These calculated values have been blurred a little, so none is exact.

For the Y–C complex (YZr–CO) in baddeleyite (ZrO2), we find the approximate r2SCAN lowest energy found relative to the nearest pair (charge -3, 4.63 Å apart) to be -0.75 eV.
We report the approximate r2SCAN lowest energy found relative to the nearest pair (charge +1, 3.73 Å apart) for B on Ga's site next to S on N's site in wurtzite GaN (P63mc) as 1.05 eV.
For the Ti–Si complex (TiIn–SiIn) in cubic In2O3, the lowest energy found relative to the nearest pair (charge +2, 5.08 Å apart) at the approximate r2SCAN level of theory is 0.37 eV.
[approximate r2SCAN] The lowest energy found relative to the nearest pair (charge 0, 4.52 Å apart) for the Sn–C complex (SnSi–CSi) in Si is 0.53 eV.
Approximate r2SCAN lowest energy found relative to the nearest pair (charge -1, 5.08 Å apart) for the vacancy–Ta complex (VS–TaMo) in molybdenite (MoS2) (P6_3/mmc): 0.03 eV.
Density functional theory with approximate r2SCAN puts the lowest energy found relative to the nearest pair (charge +3, 4.52 Å apart) for the vacancy–Nb complex (VO–NbHf) in baddeleyite-type HfO2 at about -0.2 eV.
Next is the Ga–F complex (GaZr–FO) in monoclinic ZrO2, where approximate r2SCAN puts the lowest energy found relative to the nearest pair (charge 0, 4.91 Å apart) at about 0.31 eV.
In this work, the lowest energy found relative to the nearest pair (charge +1, 3.86 Å apart) for the Y–F complex (YAl–FO) in α-Al2O3 (R-3c) at the approximate r2SCAN level is about 0.13 eV.
System: Cl on S's site next to O on S's site in 2H-WS2 (P63/mmc); functional: approximate r2SCAN; lowest energy found relative to the nearest pair (charge +1, 4.44 Å apart): 0.11 eV.
Our approximate r2SCAN estimate of the lowest energy found relative to the nearest pair (charge +1, 3.23 Å apart) for the O–B complex (ON–BGa) in GaN is 0.4 eV.
